Surrogate-model predictions

At the ML-r2SCAN+rVV10 level, Pnma ZrPtGe(001) on P4/mbm Nb3B2(100) shows a work of separation of 3.6 J/m².
According to ML-r2SCAN+rVV10, P4/mbm Nb3Si2(100) on P-3m1 Zr5Te6(11-20) has a work of separation of 2.8 J/m².
At the ML-r2SCAN+rVV10 level, a V$_{2}$AlC (0001)/AgCuS (001) stack (remark: this method failed a lab check: work of separation) shows a work of separation of 3.4 J/m².
At the ML-r2SCAN+rVV10 level, Cmcm TaB(010) on P4/mcc NbTe4(100) shows a work of separation of 2.5 J/m².
At the ML-r2SCAN+rVV10 level, a K$_{3}$As (10$\bar{1}$0)/CaSnF$_{6}$ (01$\bar{1}$2) stack shows a work of separation of 0.9 J/m².
At the ML-r2SCAN+rVV10 level, a SrSn (001)/KInTe$_{2}$ (211) stack (remark: this method failed a lab check: work of separation) shows a work of separation of 0.7 J/m².
At the ML-r2SCAN+rVV10 level, a RuB$_{2}$ (001)/BaMoO$_{4}$ (101) stack (remark: this method failed a lab check: work of separation) shows a work of separation of 1.3 J/m².
At the ML-r2SCAN+rVV10 level, Fm-3m Cs2ZrCl6(111) on F-43m ZnS(111)B shows a work of separation of 0.4 J/m².